Estimates for ideal, clean interfaces

crystal	functional	remark	work of separation [J/m²]
CuAu3 (111) on tantalum disulfide (0001)	ML-estimated r2SCAN+rVV10	-	1.03
niobium (100) on KErTe2 (10-14)	ML-estimated r2SCAN+rVV10	this method failed a lab check: work of separation	1.64
P21/m MoTe2(001) on P6/mmm ZrB2(0001)	ML-estimated r2SCAN+rVV10	-	2.14
Cmcm VB(010) on Pm-3m SrTl(110)	ML-estimated r2SCAN+rVV10	-	2.31
palladium diantimonide (111) on SrSi6N8 (010)	ML-estimated r2SCAN+rVV10	this method failed a lab check: work of separation	1.64
P-6m2 NbN(10-10) on Pm-3m TiTc(111)	ML-estimated r2SCAN+rVV10	-	3.31
YMg (110) on Pt2Ge (10-10)	ML-estimated r2SCAN+rVV10	-	3.87
titanium silicon carbide (10-12) on vanadium diboride (10-12)	ML-estimated r2SCAN+rVV10	-	4.29
Pm-3n V3Si(100) on P63/mcm Ta5N6(10-10)	ML-estimated r2SCAN+rVV10	-	4.68
P63/mmc NiAs(10-10) on P213 CoSi(110)	ML-estimated r2SCAN+rVV10	-	2.17
I4/mcm Ta5Si3(211) on Fm-3m RbBr(100)	ML-estimated r2SCAN+rVV10	this method failed a lab check: work of separation	0.48
ScRh3 (111) on nickel disilicide (111)	ML-estimated r2SCAN+rVV10	-	3.99
AgMg(110) on CdF2(111) (fluorite structure)	ML-estimated r2SCAN+rVV10	this method failed a lab check: a work of adhesion's change between two substrates	1.51
Immm Na2PtO2(010) on P42/mnm MnF2(101)	ML-estimated r2SCAN+rVV10	-	0.96
Fm-3m ThN(100) on I4/mcm TiSb2(110)	ML-estimated r2SCAN+rVV10	-	1.63
pentamolybdenum trisilicide (100) on lead selenide (100)	ML-estimated r2SCAN+rVV10	this method failed a lab check: work of separation	1.96
P6/mmm CoSn(10-10) on P63/mmc Ti2AlC(0001)	ML-estimated r2SCAN+rVV10	-	4.33
Ti(0001) on WO2(111) (tugarinovite structure)	ML-estimated r2SCAN+rVV10	this method has passed no lab check, and failed one on pairs that react	4.1
P-62m Pd2Si(10-10) on C2/m NbSb2(001)	ML-estimated r2SCAN+rVV10	-	2.96
cobalt monoboride (001) on OsAs2 (010)	ML-estimated r2SCAN+rVV10	this method failed a lab check: work of separation	3.02
I4/mmm WSi2(001) on P42/mmc PtS(101)	ML-estimated r2SCAN+rVV10	this method failed a lab check: work of separation	2.23
Fm-3m KF(100) on P4/nmm BaHI(001)	ML-estimated r2SCAN+rVV10	-	0.14
Cmc21 Si2N2O(100) on R-3c Ga2O3(01-12)	ML-estimated r2SCAN+rVV10	-	3.29
Pm-3m Cu3Au(100) on Pna21 ZnGeN2(010)	ML-estimated r2SCAN+rVV10	this method failed a lab check: work of separation	2.36